Li on Mg's site in MgTiO3 [R-3] was studied in an ML model of the study of a defect (r2SCAN, against HSE06's band edges) (remark: further charges may be stable), where its formation energy of the defect with the Fermi level at mid-gap, under growth conditions that favour it equals 0.3 eV.
Within ML-r2SCAN+rVV10 with HSE06 band edges, Si substituting for As in monoclinic Sr3Al2As4 [C2/c] (in the growth that favours it most) (remark: further charges may be stable) is found to have an E_form (EF at midgap) of 0.9 eV.
Within ML-r2SCAN with HSE06 band edges, Sb on Ge's site in Be2GeSiAs4 [I-4] (in the growth that favours it most) (remark: further charges may be stable) is found to have an E_form (EF at midgap) of 0.9 eV.
Within an ML model of the study of a defect (r2SCAN+rVV10, against HSE06's band edges), a vacancy on the K sublattice in tetragonal K4Mg3Cl10 [I4/mmm] (remark: further charges may be stable) is found to have a formation energy of the defect with the Fermi level at mid-gap, under growth conditions that favour it of -0.5 eV.